Properties predicted by machine learning for real and hypothetical materials (not first-principles results).

ML-r2SCAN run on TlSr2ScCu2O7 [P4/mmm, no. 123] finished: elastic stiffness constant C33 = 201 GPa
ML-r2SCAN run on ScNb5 [P-62m, no. 189] finished: elastic stiffness constant C33 = 193 GPa
ML-r2SCAN run on Hf4Ni3C5 [P4/mmm, no. 123] finished: elastic stiffness constant C33 = 449 GPa
ML-r2SCAN run on CsHf2(AsO4)3 [Pmmm] finished: elastic stiffness constant C33 = 147 GPa
ML-r2SCAN run on Ti6RhZn [Cmmm, no. 65] finished: elastic stiffness constant C33 = 186 GPa
ML-r2SCAN run on SrCu2TlS4 [I-42m, no. 121] finished: elastic stiffness constant C33 = 77 GPa
ML-r2SCAN run on La9Al7Zn4Ga2Pd6 [P-42m, no. 111] finished: elastic stiffness constant C33 = 104 GPa
ML-r2SCAN run on Sc3TaPt4 [P4/mmm, no. 123] finished: elastic stiffness constant C33 = 230 GPa
ML-r²SCAN+rVV10 and r²SCAN run on Rb6MgS4 [P6_3mc, no. 186] finished: elastic stiffness constant C33 = 33 GPa
ML-r²SCAN+rVV10 run on CdAuBi [P3, no. 143] finished: elastic stiffness constant C33 = 80 GPa
ML-r²SCAN+U and HSE06 run on Ce(BO3)F [P-62c, no. 190] finished: elastic stiffness constant C33 = 213 GPa
ML-r2SCAN run on RhIn3 [P4_2/mnm, no. 136] finished: elastic stiffness constant C33 = 136 GPa
ML-r²SCAN+rVV10 run on Ba6Tl2Si3As10 [Amm2, no. 38] finished: elastic stiffness constant C33 = 70 GPa
ML-r2SCAN run on HfTiAuIn [P4mm, no. 99] finished: elastic stiffness constant C33 = 166 GPa
ML-r2SCAN run on ordered Ca0.5Sr0.5Pt2 [Imm2, no. 44] finished: elastic stiffness constant C33 = 212 GPa
ML-r2SCAN run on Gd3Cu4Sb4 [Immm] finished: elastic stiffness constant C33 = 151 GPa
ML-r2SCAN run on Ca2Ir2SbP [P-6m2, no. 187] finished: elastic stiffness constant C33 = 120 GPa
ML-r2SCAN run on Ba4Al3Ag [I4/mmm, no. 139] finished: elastic stiffness constant C33 = 38 GPa
ML-r2SCAN run on Pt5AuSi [P4/mmm, no. 123] finished: elastic stiffness constant C33 = 303 GPa
ML-r2SCAN run on Sr8RhCo2 [C2/m, no. 12] finished: elastic stiffness constant C33 = 31 GPa
ML-r²SCAN+rVV10 and r²SCAN run on WMgSeS3 [P3m1, no. 156] finished: elastic stiffness constant C33 = 28 GPa
ML-r²SCAN+rVV10 run on NbV2S6 [C2/m] finished: elastic stiffness constant C33 = 99 GPa
ML-r2SCAN run on Fe2AgSi [P4/mmm, no. 123] finished: elastic stiffness constant C33 = 184 GPa
ML-r²SCAN+rVV10 run on CsPdI3 [Ibam, no. 72] finished: elastic stiffness constant C33 = 19 GPa
ML-r2SCAN run on Sr3Pd2Ge4 [C2/m] finished: elastic stiffness constant C33 = 105 GPa
ML-r²SCAN+rVV10 run on Cs4CdAs2Cl12 [R-3m, no. 166] finished: elastic stiffness constant C33 = 39 GPa
ML-r²SCAN+rVV10 run on Sr3In [Cmcm, no. 63] finished: elastic stiffness constant C33 = 30 GPa
ML-r2SCAN run on Pd2ZrAg9 [R-3m, no. 166] finished: elastic stiffness constant C33 = 178 GPa
ML-r2SCAN run on LiZnB3O6 [P-1, no. 2] finished: elastic stiffness constant C33 = 107 GPa
ML-r²SCAN+U run on Mn17Co7SO34 [P-62m, no. 189] finished: elastic stiffness constant C33 = 248 GPa
ML-r2SCAN run on BaAu10Bi [Pmmm, no. 47] finished: elastic stiffness constant C33 = 139 GPa
ML-r2SCAN run on Ba2Rh4Ga3Al [P-4m2, no. 115] finished: elastic stiffness constant C33 = 119 GPa